Estimates, from a fitted model

For each compound: ML-estimated enthalpy of formation from the elements [eV/atom]; ML-estimated volume modulus [GPa]; ML-estimated volume per atom [Å³]; ML-estimated shear modulus [GPa]; ML-estimated Debye temperature [kelvins]
HfCo₃ | -0.31 179 12.90 62 322
BaLuH5 | -0.61 45.8 12.37 32 308
NaClO2F2 | -1.02 18.0 14.66 9 257
Sm₃N₁₁ | -0.39 78 13.65 36 346
SbI₅ | -0.17 8.9 44.0 5.2 98.6
Mg3Fe2 | 0.03 70 17.06 37 392
CaGaTiO₄F | -3.11 114 11.93 57 506
NbSnF₇ | -2.89 30.5 14.13 18 251